Estimates, from a fitted model

Table. ML-estimated lowest direct gap [eV].
potassium molybdenum oxide (K4MoO5) 4.23
CuO4Sc2 2.36
dysprosium bismuth oxide (DyBiO3) 3.59
GeTe0.74Se0.26 0.29
Cu4HfSe4 1.68
Al2S2Te 3.52
lanthanum aluminum indium nitride (LaAl2InN4) 3.57
MnNH4 3.50
silver bismuth chloride (AgBiCl4) 3.62
calcium magnesium silicide (CaMg3Si2) 1.12
yttrium tantalum sulfide (YTaS4) 1.67
Cs2NaBi(ICl2)2 3.46
GeSn0.15Si0.85Te3 0.87
Cu2NH12Si4Br5 3.49
Zn3P3Rh 1.14
CrFeSb2Se6 0.69